ML estimates for known or invented materials.

compound & functional & remark & electron barrier [eV] \\
\hline
YRh2(111)/rhombohedral MoS2(0001) & ML-r²SCAN+rVV10 with HSE06 band edges & this method failed a lab check & 0.49 \\
Ti3AlN(100)/cubic C(111), lattice match 3 & ML-r²SCAN+rVV10 with HSE06 band edges & this method failed a lab check & 4.19 \\